Estimated by a model fitted to DFT

the PrOCl(001)/KF(100) interface was studied in surrogate r2SCAN+rVV10, where its work of separation per unit area equals 0.17 J/m^2.

Pm-3m ThTe(111) on R-3c Al2O3(0001) was studied in surrogate r2SCAN+rVV10 (remark: this method failed a lab check: work of separation), where its work of separation per unit area equals 1.93 J/m^2.

Y(0001) on top of BaO-terminated BaZrO3(001) was studied in surrogate r2SCAN+rVV10 (remark: this method failed a lab check: a work of adhesion's change between two substrates), where its interface separation energy equals 1.3 J/m^2.

the body-centered cubic W(100)/cubic ZnS(110) interface was studied in surrogate r2SCAN+rVV10 (remark: this method failed a lab check: work of separation), where its work of separation per unit area equals 2.46 J/m^2.

the NiSb2(010)/MoSe2(0001) interface was studied in surrogate r2SCAN+rVV10 (remark: this method failed a lab check: work of separation), where its work of separation per unit area equals 0.32 J/m^2.

Within surrogate r2SCAN+rVV10, the PtGe2(010)/MgS(100) interface (remark: this method failed a lab check: work of separation) is found to have a work of separation per unit area of 0.49 J/m^2.

Within surrogate r2SCAN+rVV10, the Bi(01-12)/ThP(100) interface is found to have a work of separation per unit area of 1.03 J/m^2.

the KMgF3(110)/NdRhO3(100) interface was studied in surrogate r2SCAN+rVV10, where its work of separation per unit area equals 1.89 J/m^2.

the Pd3S(111)/NaI(100) interface was studied in surrogate r2SCAN+rVV10 (remark: this method failed a lab check: work of separation), where its work of separation per unit area equals 0.77 J/m^2.

Im-3m Nb(100) on Fddd BaAu2P4(001) was studied in surrogate r2SCAN+rVV10 (remark: this method failed a lab check: work of separation), where its work of separation per unit area equals 4.49 J/m^2.

the HoHg(111)/Ru2B3(10-11) interface was studied in surrogate r2SCAN+rVV10, where its work of separation per unit area equals 3.38 J/m^2.

P42/mnm NiF2(110) on Fd-3m Ag2MoO4(110) was studied in surrogate r2SCAN+rVV10, where its work of separation per unit area equals 0.71 J/m^2.

the SiC(110) (F-43m)/ScN(100) interface was studied in surrogate r2SCAN+rVV10, where its work of separation per unit area equals 1.36 J/m^2.

the Y2Ti2O7(100)/Gd2Ti2O7(100) interface was studied in surrogate r2SCAN+rVV10, where its work of separation per unit area equals 1.71 J/m^2.

the CoPt(100)/V2C(111) interface was studied in surrogate r2SCAN+rVV10, where its work of separation per unit area equals 4.84 J/m^2.

Within surrogate r2SCAN+rVV10, the Nb3Sn(100)/ErMg(100) interface is found to have a work of separation per unit area of 3.01 J/m^2.

Within surrogate r2SCAN+rVV10, P-42m AgIn5Se8(001) on Fm-3m LiBr(100) is found to have a work of separation per unit area of 0.22 J/m^2.

Within surrogate r2SCAN+rVV10, the orthorhombic perovskite BaTiO3(100)/LaCuO2(01-12) interface is found to have a work of separation per unit area of 1.53 J/m^2.

Within surrogate r2SCAN+rVV10, Pnma NiGe(101) on Cmcm TiSi2(021) is found to have a work of separation per unit area of 2.99 J/m^2.

Fm-3m Cs2TeBr6(111) on Fm-3m RaF2(111) was studied in surrogate r2SCAN+rVV10, where its work of separation per unit area equals 1.16 J/m^2.

the Na(110)/PtCoO2(01-12) interface was studied in surrogate r2SCAN+rVV10, where its work of separation per unit area equals 1.5 J/m^2.

Within surrogate r2SCAN+rVV10, the Y3Ge5(010)/AcOCl(001) interface (remark: this method failed a lab check: work of separation) is found to have a work of separation per unit area of 0.38 J/m^2.

Within surrogate r2SCAN+rVV10, Rh(001) on NaF(001) (rock salt structure) (remark: this method failed a lab check: a work of adhesion's change between two substrates) is found to have an interface separation energy of 0.47 J/m^2.

I-4 Zr3Te(100) on Fm-3m VN(100) was studied in surrogate r2SCAN+rVV10, where its work of separation per unit area equals 2.42 J/m^2.

the Er(0001)/CaIn2P2(0001) interface was studied in surrogate r2SCAN+rVV10 (remark: this method failed a lab check: work of separation), where its work of separation per unit area equals 2.45 J/m^2.

Within surrogate r2SCAN+rVV10, the Nb4O5(100)/cubic La(100) interface is found to have a work of separation per unit area of 3.18 J/m^2.

the Al(111)/PbClF(001) interface was studied in surrogate r2SCAN+rVV10 (remark: this method failed a lab check: work of separation), where its work of separation per unit area equals 0.29 J/m^2.

Within surrogate r2SCAN+rVV10, the HgIn(01-12)/Pd3Sn(111) interface is found to have a work of separation per unit area of 2.04 J/m^2.

Within surrogate r2SCAN+rVV10, the MnBi(10-10)/ScNi2(111) interface is found to have a work of separation per unit area of 2.48 J/m^2.

the Gd2BiO2(101)/WSi2(110) interface was studied in surrogate r2SCAN+rVV10, where its work of separation per unit area equals 1.66 J/m^2.

the HfTe2(0001)/NiSi(001) interface was studied in surrogate r2SCAN+rVV10, where its work of separation per unit area equals 0.69 J/m^2.

the MgAl2C2(10-11)/MgWO4(010) interface was studied in surrogate r2SCAN+rVV10, where its work of separation per unit area equals 1.12 J/m^2.